- Sb3Cl8 in P-3m1, (10-13) surface, from the bulk band edges: ML-hybrid DFT (HSE06) electron affinity 4.39 eV
- Cu3NbTe4 in P-43m, (100) surface, from the bulk band edges: ML-r²SCAN+rVV10 electron affinity 3.42 eV
- CdCaSe2(0 1 0) slab in Cm, from the bulk band edges: ML-hybrid DFT (HSE06) electron affinity 3.41 eV
- BaAuF5 in P-1, (11-2) surface, from the bulk band edges: ML-DFT (r2SCAN) electron affinity 5.29 eV
- CoMn(SeO4)2 in P-3m1, (0001) surface, from the bulk band edges: ML-hybrid DFT (HSE06) electron affinity 3.59 eV
- ZnTe2(1 0 0) slab in Pa-3, from the bulk band edges: ML-hybrid DFT (HSE06) electron affinity 4.04 eV
- C2H10AlN(1 0 0) slab in P21/c, from the bulk band edges: ML-DFT (r2SCAN) electron affinity 0.88 eV
- Li2Cu2Hf4O11(0 1 -1) slab in P-1, from the bulk band edges: ML-DFT (r2SCAN) electron affinity 4.37 eV